Crystal  Symmetry  Case  Theory  Remark  Result
cubic Ir(111) on top of tetragonal AgIn5Se8(001)  -  -  ML-r2SCAN+rVV10  this method failed a lab check  ideal work of separation 1.29 J m-2
PbSr3Cl8  Cm  -  ML-r2SCAN+rVV10  -  predicted VBM–CBM gap 4.67 eV
ZrC/CdZnTe2(001) interface  -  -  ML-DFT-r2SCAN  -  interface energy 0.57 J m-2
Os(0001)/Si2N2O(110) interface  -  -  ML-r2SCAN+rVV10 with HSE06 band edges  -  n-type barrier height 4.31 eV
CsRbBeI4  P21/m  -  ML-r2SCAN+rVV10  -  valence-band hole effective mass 1.19 m0
amorphous Ge42As6Te27Se25  -  -  ML-DFT-r2SCAN  a learned potential made the glass  static dielectric constant 21.7
(131)-oriented NbPt3Ti surface  C2/m  -  ML-DFT-r2SCAN  -  E_surf 1.94 J m-2
C10H9ClN2O6  P-1  -  ML-DFT-HSE06  -  predicted VBM–CBM gap 3.47 eV
R-3m HgIn(01-12) on P63/mmc MoTe2(0001)  -  -  ML-r2SCAN+rVV10 with HSE06 band edges  this method failed a lab check  n-type barrier height 0.29 eV
Ba6UO8  Fm-3m  (110) surface  ML-r2SCAN+rVV10  -  E_surf 0.61 J m-2
I-42d AgAlTe2(101) on F-43m AlAs(111)A  -  -  ML-r2SCAN+rVV10 with HSE06 band edges  -  hole barrier from the film into the substrate 0.15 eV
PaB4  P4/mbm  -  ML-DFT-r2SCAN  -  ρ(300 K) 19.6 μΩ cm
ZnPO2F3  P-1  -  ML-r2SCAN+rVV10  -  G 21.9 GPa
bilayer of LaOI  -  -  ML-r2SCAN+rVV10  this method failed a lab check  W_sep 0.257 J m-2
Al(111)/NbSi2(11−21) interface  -  -  ML-r2SCAN+rVV10  this method failed a lab check  ideal work of separation 2.53 J m-2
Au/InGaP2(001) interface  -  -  ML-DFT-r2SCAN  -  interface energy 0.44 J m-2
Sr3CdAg4F16  C2  -  ML-DFT-r2SCAN  without LO-TO splitting  highest optical phonon frequency at Γ 448 1/cm
Ti4Lu2O11  C2/c  Mg_{Lu} center, in the growth limit that most favours this defect  ML-r2SCAN with HSE06 band edges  further charges may be stable  ΔHf (EF = E_VBM + Eg/2) 0.82 eV
SnHgGeO5  P-1  oxygen diffusion via vacancies, ion charge: -2, path: the easiest  ML-HSE06 on a learned potential's paths  -  migration energy 0.85 eV
bilayer KSnPO3F(OH)  -  -  ML-r2SCAN+rVV10  this method failed a lab check  W_sep 0.508 J m-2
(100)-oriented LaGdO3 surface  Pnma  from the bulk band edges  ML-DFT-r2SCAN  -  ionization energy 5.54 eV
film of fcc Rh(111) on cubic PbS(100)  -  -  ML-r2SCAN+rVV10 with HSE06 band edges  this method failed a lab check  n-type barrier height -0.07 eV
a-SiO2/(Li,B)Ox/a-HfO2 (Li:B = 75:25 in the interlayer)  -  -  ML-DFT-r2SCAN  a learned potential made the glass; this method failed a lab check; the HfO2 is largely crystalline  shift in threshold voltage -0.806 V
(10-10)-oriented UCe2S3 surface  P-3m1  -  ML-r2SCAN+rVV10  -  workfunction 3.18 eV
MgSnAs2  I-42d  La on Sn's site  ML-r2SCAN+rVV10 with HSE06 band edges  further charges may be stable  transition level ε(0/−) measured from the VBM 0.13 eV
SrSnC  Cmmm  -  ML-DFT-r2SCAN  -  predicted VBM–CBM gap 0.00 eV
CoN  R3m  -  ML-DFT-HSE06  -  predicted VBM–CBM gap 0.00 eV
InP channel with an a-Ta0.7Ti0.3O2.35 dielectric  -  -  ML-r2SCAN with hybrid band edges  a learned potential made the glass; this method failed a lab check  electron barrier from the semiconductor into the insulator 1.64 eV
(010)-oriented AgCrHf3N2 surface  Cmcm  -  ML-DFT-PBEsol  -  workfunction 4.28 eV
CoPd3Te8  P-4m2  -  ML-DFT-r2SCAN  -  G 22.2 GPa
Y3SrSi8CN13  P1  -  ML-DFT-r2SCAN  -  valence-band hole effective mass 2.95 m0
rock-salt GdSb(100) on top of spinel ZnCr2O4(100)  -  -  ML-r2SCAN+rVV10  this method failed a lab check  ideal work of separation 1.90 J m-2